Values estimated by a neural network (not calculations):

[ML-r²SCAN+rVV10] melt-quenched amorphous Ni–Si–N (4 at.% Ni, 79 at.% Si and 17 at.% N, ρ = 2.233 g/cm³) (remark: a learned potential made the glass): formation energy per atom = -0.1 eV/atom
[ML-r²SCAN+rVV10] melt-quenched amorphous SiC (atomic ratio Si:C = 89:11, ρ = 2.512 g/cm³) (remark: a learned potential made the glass): formation energy per atom = 0.3 eV/atom
[ML-r²SCAN] a-Co–Ga–Zr–B (66 at.% Co, 10 at.% Ga, 8 at.% Zr and 16 at.% B) (remark: a learned potential made the glass): formation energy per atom = -0.1 eV/atom
[ML-r²SCAN+rVV10] melt-quenched amorphous TaGeNbTiOx (Ta:Ge:Nb:Ti = 57:23:14:6) (remark: a learned potential made the glass): formation energy per atom = -2.7 eV/atom
[ML-r²SCAN+rVV10] a-Hf–Ti–Si (79 at.% Hf, 5 at.% Ti and 16 at.% Si, ρ = 2.292 g/cm³) (remark: a learned potential made the glass): formation energy per atom = -0.1 eV/atom
[ML-r²SCAN+rVV10] melt-quenched amorphous In-doped SnO2 (8 cation % In) (remark: a learned potential made the glass): formation energy per atom = -1.7 eV/atom
[ML-r²SCAN+rVV10] amorphous Si80Hf20 oxide (remark: a learned potential made the glass): formation energy per atom = -3.1 eV/atom
[ML-r²SCAN+rVV10] melt-quenched amorphous Ge–As–Te (32 at.% Ge, 33 at.% As and 35 at.% Te) (remark: a learned potential made the glass): formation energy per atom = 0.1 eV/atom
[ML-r²SCAN+rVV10] amorphous Ag28Si27S45 (remark: a learned potential made the glass): formation energy per atom = -0.3 eV/atom
[ML-r²SCAN+rVV10] melt-quenched amorphous TiAlBSiOx (Ti:Al:B:Si = 31:25:25:19) (remark: a learned potential made the glass): formation energy per atom = -3.0 eV/atom
[ML-r²SCAN+rVV10] melt-quenched amorphous Hf-Lu-O-N (cation ratio Hf:Lu = 91:9, N/(N+O) = 0.5) (remark: a learned potential made the glass): formation energy per atom = -2.7 eV/atom
[ML-r²SCAN+rVV10] amorphous Sr56Ti16Nb14Pb14 oxide (remark: a learned potential made the glass): formation energy per atom = -3.0 eV/atom